All results below come from a machine-learned surrogate that estimates what the named method would give; none is a calculation or measurement. Some random noise has been added.

The entry for an overlayer of NiAl(110) on VC(001) (rock salt type) with 1.3e15 C atoms per square centimetre at the buried interface (remark: this method has passed no lab check, and failed one on pairs that react) records the ML-predicted r²SCAN+rVV10 work of separation after relaxation as 1.6 J/m^2.
If ML-predicted r²SCAN+rVV10 is used for a film of TiN(001) on TiSi(210) (FeB type) with Mg at a dose of 7.2e14 cm^-2 at the interface (remark: this method has passed no lab check, and failed one on pairs that react), the resulting relaxed work of adhesion is 1.6 J/m^2.
In this work, the segregation energy (best interface site versus semiconductor bulk, negative values favour pile-up) for Bi substituting for Si located at the Si(110)/Yb boundary (remark: an idealized interface) at the ML-predicted r²SCAN level is -2.2 eV.
Applied to the Li–vacancy complex (Li_Ge–Va_Ge) in zinc-blende SiGe (No. 216, ordered mixed crystal), ML-predicted HSE gives the complex binding energy for neutral pair from neutral constituents (positive means attraction) as 2.6 eV.
As for an interface holding an amount of O equivalent to 1/3 ML between NiAl(110) and Ti-terminated TiB<sub>2</sub>(0001) (aluminium diboride type) (remark: this method has passed no lab check, and failed one on pairs that react), the interfacial work of separation (both surfaces relaxed, impurity retained by the one that binds it more strongly) with ML-predicted r²SCAN+rVV10 comes out at 1.8 J/m^2.
ML-predicted HSE binding energy of the added interstitial for the Co_i defect added to a single Te3V defect in diamond cubic Si (Fd-3m) (remark: all defects neutral): 1.4 eV.
When the defect in diamond-cubic Ge (Fd-3m) made by adding an interstitial Ru atom to a vacancy decorated with one N on adjacent substitutional sites is treated with ML-predicted HSE, the trap binding energy (last interstitial only, all species neutral, positive if trapped) is 3.8 eV.
ML-predicted r²SCAN puts the relaxed interfacial work of separation for Ni(111)/ZrO<sub>2</sub>(001) (tetragonal zirconia structure) with 7.7 atoms of Cl per square nanometre between film and substrate (remark: not checked against measurements) at 0.0 J/m^2.
Modelling an interface holding O at an areal density of 12.5 nm^-2 between Sc(0001) and TiSi-terminated Ti<sub>5</sub>Si<sub>3</sub>(0001) (Mn5Si3 type) (remark: this method has passed no lab check, and failed one on pairs that react) with ML-predicted r²SCAN+rVV10, one finds that the relaxed interfacial work of separation is about 1.8 J/m^2.
ML-predicted r²SCAN | Co(0001) in contact with ZrO<sub>2</sub>(001) (tetragonal zirconia structure) across an interface containing 2/3 ML of O (remark: not checked against measurements) | film-substrate work of separation (including relaxation, with the impurity remaining on the surface where it is more stable) | 0.1 J/m^2
Evaluating the segregation energy (minimum dopant energy over interface sites minus its energy within the semiconductor) for interstitial Ru at the interface between amorphous Al<sub>2</sub>Si<sub>2</sub>O<sub>7</sub> and Ge(001) (remark: an idealized interface; a learned potential made the glass) with ML-predicted r²SCAN gives -1.0 eV.
ML-predicted HSE vacancy-dopant cluster binding energy (amount by which the neutral cluster lies below all its isolated neutral parts) for a vacancy whose nearest neighbours include three Zn and one S in diamond cubic silicon: 8.3 eV.
The ML-predicted HSE value of the binding energy (positive if they attract) (between neutral defects) for the complex formed by interstitial Pt and interstitial Mo in diamond-cubic germanium is 1.1 eV.
Property: bulk-to-interface segregation energy; system: B substituting for Si at the Er/Si(111) interface (remark: an idealized interface); ML-predicted r²SCAN value: -1.1 eV.
Estimated interfacial work of separation for Pd(001) bonded to MoO<sub>2</sub>(100) (tugarinovite type) with 9.1e14 Mg atoms per square centimetre in between (remark: not checked against measurements) (ML-predicted r²SCAN): about 1.6 J/m^2.
Modelling B on Ge's site next to Zn on Ge's site in diamond-cubic Ge (Fd-3m) with ML-predicted HSE, one finds that the binding energy Eb (energy cost of separating the pair) for neutral pair from neutral constituents is about 0.0 eV.
In ML-predicted r²SCAN, the relaxed work of separation associated with C-terminated Ti<sub>3</sub>AlC(111) (antiperovskite type) coated with Ta(110), with Zr impurities at 8.9e14 cm⁻² at the boundary (remark: not checked against measurements) is 3.6 J/m^2.
